Machine-learning estimates, not calculations

Crystal & Method & Remark & Work of separation [J/m²] \\
\hline
Pm-3m FeNi3(110) on Fm-3m VH2(110) & ML-r2SCAN+rVV10 & - & 3.8 \\
Pt$_{3}$Si(10$\bar{1}$) (C2/m) deposited on bismuth niobate (010) (Pnna) & ML-r2SCAN+rVV10 & this method failed a lab check: work of separation & 1.15 \\